Estimates, from a fitted model

# ML-estimated rigidity [GPa]; ML-estimated highest phonon frequency [cm^-1]; ML-estimated modulus of compression [gigapascals]
Ag₄Si₂₄: 44.4 480 90
In₄Ni₃: 51 220 110
Yb2Zr2Se7: 25.5 240 53
Fe₂NbTaO₈ (P4₂/mnm, no. 136): 84 850 210
F0.89Pd0.11 (Fm-3m): 9.1 790 12
CuTl₃F₅: 11.9 460 34
MnGaC: 73 710 140
GaBa₄GeAs₅: 23.9 260 41
Cr₀.₂₅Ta₀.₇₅ (Im3̄m, no. 229): 72 260 200
ScSr₂SeO₆: 81 800 150
In₂Ti: 45.7 220 80
Fe₃Nb₂: 87 340 220
LiBiCl4: 10.1 330 25
InYbTb₆O₁₂: 64 650 150
TaVCr2S8: 32.8 420 50
As₁.₆N₀.₄O₅: 33.8 1400 55
Zr₂Dy₂O₇ pyrochlore: 92 780 170
Y6Co2.58Al0.42: 19.4 220 55
YPdAl₂: 55 350 100
Ca₃As₂: 24.8 240 45
Al₃Si₄Ni₁₂: 78 420 190
FeMgSiO₄: 68 960 140
Mo₂EuO₅: 63 760 140
YCd₂.₂₅Zn₀.₇₅: 33.4 180 67